Estimated by a model fitted to DFT

| Crystal | Functional | Remark | Work of separation [J/m^2] |
|---|---|---|---|
| ScPt<sub>3</sub> (111) (Pm-3m) on top of Ba<sub>2</sub>MgWO<sub>6</sub> (111) (Fm-3m) | ML-r2SCAN+rVV10 | this method failed a lab check: work of separation | 2 |
| Pm-3m TmIn3(110) on Fm-3m Fe3Al(110) | ML-r2SCAN+rVV10 | - | 2.4 |
| P6/mmm MgB2(10-11) on P63/mmc Ti(10-10) | ML-r2SCAN+rVV10 | - | 3.9 |
| IrO<sub>2</sub> (100) (P4<sub>2</sub>/mnm) on top of Co<sub>2</sub>MnSn (100) (Fm-3m) | ML-r2SCAN+rVV10 | - | 3.9 |
| Ce(001) on IrO2(110) (rutile structure) | ML-r2SCAN+rVV10 | this method has passed no lab check, and failed one on pairs that react | 5.5 |
| CsAgO (110) (I4/m) on top of PbSe (100) (Fm-3m) | ML-r2SCAN+rVV10 | - | 0.4 |
| GaO<sub>2</sub>H (100) (Pnma) on top of Li<sub>3</sub>Sb (100) (Fm-3m) | ML-r2SCAN+rVV10 | - | 0.8 |
| Pd (111) (Fm-3m) on top of Ta<sub>4</sub>N<sub>5</sub> (100) (I4/m) | ML-r2SCAN+rVV10 | - | 3.4 |
| TaNi<sub>2</sub> (001) (I4/mmm) on top of CaSO<sub>4</sub> (010) (Cmcm) | ML-r2SCAN+rVV10 | this method failed a lab check: work of separation | 0.7 |
| Pt (100) (Fm-3m) on top of Ta<sub>2</sub>Ni (211) (I4/mcm) | ML-r2SCAN+rVV10 | - | 6.7 |
| Na (111) (Im-3m) on top of Nb<sub>3</sub>Pt (110) (Pm-3n) | ML-r2SCAN+rVV10 | - | 1.7 |
| SiTe<sub>2</sub> (0001) (P-3m1) on top of ScAs (100) (Fm-3m) | ML-r2SCAN+rVV10 | - | 0.5 |